ML estimates for possibly hypothetical materials

Nb-Zr-In compound Nb2ZrIn2 [P4/mbm, No. 127] by ML-DFT (r2SCAN) -> free-carrier plasma frequency 3.23 eV
Na-Nb compound NaNb6 [P6/mmm, No. 191] by ML-r2SCAN+rVV10, quasi-harmonic to first order -> mean linear thermal expansion coefficient at 300 K from r2SCAN 9.1 ×10⁻⁶ K⁻¹
melt-quenched amorphous ZnO-Al2O3-In2O3 (23.2 mol% Al2O3 and 21.7 mol% In2O3, balance ZnO) by ML-DFT (r2SCAN) (remark: a learned potential made the glass) -> dielectric constant κ (static) 12.3
Cu2HgIn2S5 (copper mercury indium sulfide) [P42, No. 77] by ML-DFT (r2SCAN) -> electron effective mass m* 0.095 m_0
Mo2NbSb (molybdenum niobium antimonide) [P4/nmm, No. 129] by ML-DFT (r2SCAN) -> estimated bandgap energy 0.00 eV
cubic BaO(100)/tetragonal NbPd3(001) interface by ML-r2SCAN+rVV10 (remark: this method failed a lab check) -> work per unit area to separate the interface into two free surfaces 2.05 J/m^2
ordered Cs0.5Rb0.5TeS2P [P21, No. 4] by ML-r2SCAN+rVV10 -> modulus of rigidity 6.4 GPa
BP(110) with a Pt3Sn overlayer by ML-DFT (r2SCAN) -> energy per unit interface area 0.86 J/m^2
CaMg2B4AsPO14 [P-6c2], (11-20) surface, from the bulk band edges by ML-hybrid DFT (HSE06) -> ionisation energy 8.63 eV
HgCu7TeI7 [R3m, No. 160] by ML-DFT (r2SCAN) -> optical dielectric constant calculated with r2SCAN 7.05
Ca-Ir-Rh-Ga compound Ca2IrRh3Ga4 [P-4m2, No. 115] by ML-DFT (r2SCAN) -> E_form -0.74 eV atom⁻¹
Tl3La2AcSe6 (thallium lanthanum actinium selenide) [C2/m, No. 12] by ML-r2SCAN+rVV10, without spin-orbit coupling, averaged at 300 K, over all directions -> direction-averaged hole mass 0.38 m_0